1. SrTh₁₃RuS₁₃ in R3: ML-r2SCAN+rVV10 predicted bandgap 0.0 eV
2. MnGa₁₄SnAs₁₆ in I4̄2m: ML-r2SCAN meta-GGA modulus of rigidity 42 GPa
3. La₃Zn₂As₆ in C2/m: ML-r2SCAN meta-GGA formation enthalpy -1.1 eV/atom
4. Hf₆NiSn₂(112̄0) surface in P6̄2m: ML-BEEF-vdW, on RPBE's structures BEEF-vdW chlorine adsorption energy E_ads -2.9 eV
5. YBiO₂F₂ in P4̄m2, neutral fluorine vacancy, F-rich: ML-r2SCAN meta-GGA defect formation enthalpy ΔHf 5.3 eV
6. MgMnCu₃Sb₄ in P4̄2m, Sb–Mg exchange defect, charge: 0: ML-r2SCAN meta-GGA total energy change on exchanging the positions of two nearby atoms 1.3 eV
7. Pd₆Ni₃In in R3, neutral indium vacancy, In-rich: ML-r2SCAN meta-GGA defect formation enthalpy ΔHf 2.5 eV
8. Ni₅Zn₂N in Pbam: ML-r2SCAN meta-GGA modulus of rigidity 67 GPa
9. Pm3̄m BaSnO₃(110)/Fm3̄m SrF₂(110) heterostructure: ML-r2SCAN+rVV10 with HSE06 band edges valence-band offset (BaSnO₃ minus SrF₂) 2.8 eV
10. RaNa₂SiSe₄ in P2₁: ML-r2SCAN meta-GGA r2SCAN-calculated ε_inf 4.5
11. In3AlP4 in P-43m, Mg on Al's site: an ML model of the study of a defect (r2SCAN, against HSE06's band edges) (remark: further charges may be stable) E_form (mid-gap Fermi level, growth conditions favoring the defect) 0.3 eV
12. monolayer WSi2N4 on Ni(111): ML-r2SCAN+rVV10 unrelaxed work of adhesion 0.5 J m⁻²
13. LiHg₂GaSe₄ in Pna2₁, absolute temperature 300 K: ML-r2SCAN+rVV10 kL (no isotope scattering) 0.5 W m-1 K-1
14. a-Ga₂₁Ge₃₃Te₁₁Se₃₅: ML-r2SCAN meta-GGA (remark: a learned potential made the glass) zero-frequency dielectric constant 19
15. Zr₄₂Cu₃₈Al₂₀ metallic glass: ML-r2SCAN meta-GGA (remark: a learned potential made the glass) formation energy per atom -0.2 eV/atom
16. YIn deposited on GaAs(001): ML-r2SCAN with HSE06 band edges (remark: this method failed a lab check) electron Schottky barrier 0.3 eV
17. AlSi₃P₃ in P1: ML-r2SCAN meta-GGA formation enthalpy -0.3 eV/atom
18. Sr0.5Pb0.5ZrO3/Sr0.5Pb0.5HfO3 on BaZrO3(001): an ML model of a dielectric-dependent hybrid + SOC (remark: this method failed a lab check) valence-band offset (Sr₀.₅Pb₀.₅ZrO₃ minus Sr₀.₅Pb₀.₅HfO₃) 0.1 eV
19. La₂O₃ (lanthanum oxide) in P4̄m2, titanium atom occupying a lanthanum lattice site, growth conditions most conducive to defect formation: ML-r2SCAN with HSE06 band edges (remark: further charges may be stable) defect formation energy E^f for a mid-gap Fermi level 0.5 eV
20. V₂H deposited on SiGe(001): ML-r2SCAN meta-GGA interface energy per unit area 0.8 J m⁻²
21. Hg₃Se₂S(011̄4) surface in P3m1: ML-r2SCAN+rVV10 surface energy per unit area 0.3 J m⁻²
22. Hf₃Rh₂Bi₂ in I4/mmm: ML-r2SCAN meta-GGA modulus of rigidity 22 GPa
23. IrSn₂ deposited on Ga₂AsP(110): ML-r2SCAN with HSE06 band edges (remark: this method failed a lab check) electron Schottky barrier 1.2 eV
24. Co₁₈Si₄Sn₂B₃ in C2/c: ML-r2SCAN meta-GGA formation enthalpy -0.1 eV/atom
25. Rb2Li8LuAl9Ge10O40 in P-4: ML-HSE06 hybrid DFT (remark: without LO-TO splitting) highest optical phonon frequency at Γ 982 cm-1
26. amorphous 46.8ZrO₂·13.9Lu₂O₃·26.6SiO₂·12.7Ta₂O₅: ML-r2SCAN with HSE06's shift (remark: a learned potential made the glass; this method failed a lab check) predicted band gap energy by the Tauc method 5.1 eV
27. amorphous 49.4ZrO₂·23.5Al₂O₃·27.2TiO₂: ML-r2SCAN with HSE06's shift (remark: a learned potential made the glass; this method failed a lab check) predicted band gap energy by the Tauc method 4.4 eV
28. K₃Ni₂H₄ in P2₁/m: ML-HSE06 hybrid DFT predicted bandgap 1.2 eV
29. P3̄m1 PtSe₂(0001) deposited on R3̄m RbLaO₂(0001), coincidence cell 2: ML-r2SCAN+rVV10 with HSE06 band edges (remark: this method failed a lab check) electron Schottky barrier 4.1 eV
30. Bi₂MoO₆ in P2₁2₁2₁, bismuth-on-molybdenum antisite, growth conditions most conducive to defect formation: ML-r2SCAN with HSE06 band edges (remark: further charges may be stable) defect formation energy E^f for a mid-gap Fermi level 2.0 eV
31. Ta₂Si₃As(001) surface in Pmma: ML-r2SCAN meta-GGA surface energy per unit area 1.0 J m⁻²
32. Rb₃(CO₃)F in R3̄c, oxygen vacancy: ML-r2SCAN with HSE06 band edges (remark: further charges may be stable) (0/+) CTL above the VBM 2.2 eV